Rough figures, taken from calculations and perturbed at random

When a complex of the Cl-on-O substitution and Si occupying one Al site at nearest-neighbour separation in corundum (Al2O3) is calculated with approximate HSE06, the thermodynamic charge transition level (+2/0) from the valence band is 5.56 eV. We ran approximate r2SCAN on Ag(Ni) diffusing via V(Ni) in NiSi2 (fluorite-type) (remark: In r2SCAN the search met a form with two or more host atoms on other elements' sites, 3.2 eV under the path's top) and found that its migration energy (in all three dimensions) is 3.79 eV. We ran approximate HSE06 on the nearest-neighbour configuration of F at a site normally held by O and an extra H atom between lattice sites in hexagonal GeO2 and found that its +2/0 charge-state transition energy above the VBM is 2.93 eV. When the Au interstitial in the +3 charge state in rutile SnO2 is calculated with approximate r2SCAN, the diffusion barrier (along [0 0 1]) is 1.17 eV. When the N_O-Nb_Hf complex in monoclinic HfO2 is calculated with approximate HSE06 (remark: the host may rearrange around N_O–Nb_Hf(+4); the host may rearrange around N_O(+3)), the binding energy of the complex formed via N_O(+3) + Nb_Hf(+1) → N_O–Nb_Hf(+4) is -0.78 eV. We ran approximate r2SCAN on interstitial chromium diffusion in GaAs (F-43m) (zinc-blende, charge +1, unpaired electrons: 5) and found that its migration barrier (in all three dimensions) is 0.91 eV. We ran approximate HSE06 on substitutional Al on the Ga site adjacent to Ga at an interstitial site in β-Ga2O3 and found that its binding energy (positive if they attract) (Al_Ga(0) + Ga_i(+3) → Al_Ga–Ga_i(+3)) is 0.19 eV. When vacancy-mediated Ru_Rh (V_Rh partner) in Rh (Fm-3m) (fcc) is calculated with approximate r2SCAN, the migration barrier (in all three dimensions) is 2.04 eV. When Mn on Ga's site next to a vacancy of Ga in wurtzite GaN is calculated with approximate HSE06, the association energy for Mn_Ga(+1) + v_Ga(0) → Mn_Ga–v_Ga(+1) is 1.28 eV. When Y substituting for Al beside a B_Al substitution in wurtzite AlN (P63mc) is calculated with approximate HSE06, the complex binding energy with E_F at the valence band's top is 0.69 eV. When substitutional Ga on the Si sublattice paired with a F interstitial in silicon is calculated with approximate HSE06, the binding energy (attraction positive) for Ga_Si(-1) + F_i(+1) → Ga_Si–F_i(0) is 0.72 eV. We ran approximate HSE06 on a nearest-neighbor pair of a vacant O site and F at an O site in hafnon, HfSiO4 (remark: the host may rearrange around F_O(-1)) and found that its stabilization energy of the pair in F_O(-1) + v_O(0) → F_O–v_O(-1) is -0.12 eV. When a vacancy of Zn next to interstitial H in zinc-blende ZnSe is calculated with approximate HSE06, the binding energy (positive if they attract) (Fermi level at mid-gap) is 1.84 eV. We ran approximate HSE06 on Cl on the O site paired with a O vacancy [+1] in MgO (rock-salt) (remark: At the highest saddle the closed shell isn't the lowest electronic state) and found that its hopping barrier for long-range diffusion (in all three dimensions) is 4.6 eV. When N replacing a P atom beside substitutional Be on the In sublattice in zinc-blende InP (F-43m) is calculated with approximate HSE06, the fixed-charge binding energy (q = +2) is 0.61 eV. When the +1 state of the interstitial P atom in cubic BN is calculated with approximate r2SCAN (remark: At the highest saddle the closed shell isn't the lowest electronic state), the migration barrier (in all three dimensions) is 3.72 eV. We ran approximate HSE06 on interstitial Ag with charge +1 in TiO2 (P42/mnm) (rutile) and found that its long-range migration barrier (along [0 0 1]) is 0.23 eV. We ran approximate HSE06 on a vacancy left by a missing Si atom and C on the Si sublattice side by side in α-quartz SiO2 (remark: C_Si–v_Si(0) may not be converged; C_Si–v_Si can rearrange into a lower defect) and found that its pair binding energy for a Fermi level at mid-gap is 0.73 eV. We ran approximate HSE06 on a nearest-neighbor pair of a V_Si vacancy and a B_Ge substitution in SiGe, ordered as zinc blende (the real alloy is random) (remark: at or just beyond a band edge in HSE06) and found that its ε(-2/-3) − E_V is 0.99 eV. We ran approximate HSE06 on a silicon vacancy in 3C-SiC (remark: v_Si(+1) can rearrange into a lower defect; v_Si can rearrange into a lower defect) and found that its CBM-referenced depth of ε(+1/0) is 2.01 eV. When Ge on Si's site next to Hf on Si's site in β-Si3N4 is calculated with approximate HSE06, the charge transition level (0/-2) below the conduction band minimum is 1.56 eV. When Ge on La's site in hexagonal La2O3 is calculated with approximate HSE06, the depth of the +1/-1 level below the CBM is 2.62 eV. We ran approximate HSE06 on Si on Ga's site next to a vacancy of Ga in In0.5Ga0.5As, with In and Ga in alternate (001) planes (the real alloy is mostly random) (remark: Si_Ga–v_Ga(-2) can rearrange into a lower defect; Si_Ga–v_Ga can rearrange into a lower defect) and found that its location of ε(-1/-2) above the valence band edge is 0.83 eV. We ran approximate r2SCAN on Au migration by the interstitial mechanism in Cu2O (Pn-3m) (cuprite, charge -1) (remark: The lowest form's or the saddle's largest moves, in the smaller cell and then in HSE06, add up to over 0.8 Å, so HSE06's value is less sure) and found that its hopping barrier for long-range diffusion (in all three dimensions) is 0.38 eV.